ML estimates for materials that may not exist (not simulated directly)

Crystal & Space group & Method & Universal anisotropy index \\
\hline
Sr$_{2}$RhCu & R3m & ML-r²SCAN+rVV10 & 4.5 \\
NaSrCa$_{4}$Cd$_{2}$P$_{5}$ & P-1 & ML-DFT (r2SCAN) & 0.34 \\